Crystal & Space group & Method & Result \\
\hline
MgLa$_{2}$TiO$_{6}$ & #148 & ML-DFT-r2SCAN & clamped-ion dielectric permittivity ε(∞) 4.85 \\
Zn$_{3}$In$_{2}$O$_{6}$ & #160 & ML-DFT-r2SCAN & high-frequency dielectric constant ε$_{∞}$ (r2SCAN) 4.48 \\